Calculated results with some random noise added

With approximate HSE06, we obtain for Ti substituting for Hf adjacent to substitutional Zr on the Hf site in monoclinic HfO2 in P21/c a stabilization energy of the pair in Ti_Hf(-2) + Zr_Hf(0) → Ti_Hf–Zr_Hf(-2) of 0.35 eV.